Neural-network predictions for known or invented materials

SnAu4Mg2 (C2/m)
functional: ML-DFT-r2SCAN
interband ε2 (0.5 eV): 95

AgRbF3 (I4/mcm)
functional: ML-DFT-r2SCAN
interband ε2 (0.5 eV): 7.8

Sc4O3Cl (Pm-3m)
functional: ML-DFT-r2SCAN
interband ε2 (0.5 eV): 40.6

Rh4NiCo (C2/m)
functional: ML-DFT-r2SCAN
interband ε2 (0.5 eV): 199

Sn2In3MgSr3 (P-62m)
functional: ML-DFT-r2SCAN
interband ε2 (0.5 eV): 25.7

ZrAl2In2BAu4 (P4/nmm)
functional: ML-DFT-r2SCAN
interband ε2 (0.5 eV): 75

La2Ge2Tl (Cmmm)
functional: ML-r2SCAN+rVV10
interband ε2 (0.5 eV): 38.8

BaMgCu (Cmcm)
functional: ML-DFT-r2SCAN
interband ε2 (0.5 eV): 60

ZnCu2Sc (Pmmn)
functional: ML-DFT-r2SCAN
interband ε2 (0.5 eV): 66

Ca5In4Rh (P4/mmm)
functional: ML-DFT-r2SCAN
interband ε2 (0.5 eV): 40.9

antiperovskite Ni3MgC
functional: ML-DFT-r2SCAN
interband ε2 (0.5 eV): 51

Rh2SnGa3Y (P4/mmm)
functional: ML-DFT-r2SCAN
interband ε2 (0.5 eV): 57

CaSc5Ga10Ru12Pt3 (Cmmm)
functional: ML-DFT-r2SCAN
interband ε2 (0.5 eV): 63

GaMoAl (I4mm)
functional: ML-DFT-r2SCAN
interband ε2 (0.5 eV): 10.1

Pd8Cu8Sc8ZrHf7 (Pmc21)
functional: ML-DFT-r2SCAN
interband ε2 (0.5 eV): 75

Fe4YLaB4 (P4/mmm)
functional: ML-DFT-r2SCAN
interband ε2 (0.5 eV): 51

InLaHfSc (P4mm)
functional: ML-DFT-r2SCAN
interband ε2 (0.5 eV): 59

Pd4Cu5Fe4Ti (Ibam)
functional: ML-DFT-r2SCAN
interband ε2 (0.5 eV): 80

Zn5Ir6Hf (Immm)
functional: ML-DFT-r2SCAN
interband ε2 (0.5 eV): 68

La4YZrAl3Ge3Rh8 (Cmmm)
functional: ML-DFT-r2SCAN
interband ε2 (0.5 eV): 59

ZnAu8 (Immm)
functional: ML-DFT-r2SCAN
interband ε2 (0.5 eV): 72

Rh4Zr2Mg9Ca18Sr3 (P42/mnm)
functional: ML-DFT-r2SCAN
interband ε2 (0.5 eV): 91

Hf4B3Se (I-4)
functional: ML-DFT-r2SCAN
interband ε2 (0.5 eV): 36.9

Ba2Rh2AsP (Pmc21)
functional: ML-DFT-r2SCAN
interband ε2 (0.5 eV): 25.4

Sn2Ir2LuLi (P63/mmc)
functional: ML-DFT-r2SCAN
interband ε2 (0.5 eV): 44.4

Y5Pd4In (P4/mmm)
functional: ML-DFT-r2SCAN
interband ε2 (0.5 eV): 46

Ir2NiYB (P2/m)
functional: ML-DFT-r2SCAN
interband ε2 (0.5 eV): 46

CrWSi4 (P4/mmm)
functional: ML-DFT-r2SCAN
interband ε2 (0.5 eV): 3.46

Pt8Pd4Zn6Lu9 (C2/m)
functional: ML-DFT-r2SCAN
interband ε2 (0.5 eV): 91

V4CoPt5 (Pmmm)
functional: ML-DFT-r2SCAN
interband ε2 (0.5 eV): 67

In4Al3La2 (Cmce)
functional: ML-DFT-r2SCAN
interband ε2 (0.5 eV): 83

Sr2TaRh4Ge3 (P-4m2)
functional: ML-DFT-r2SCAN
interband ε2 (0.5 eV): 50